{"formula": "Ca3Pd2Sc", "sg": "P6/mmm", "case": "neutral missing Ca atom, Ca-rich conditions", "xc": "ML-r2SCAN", "formation energy [eV]": 1.41}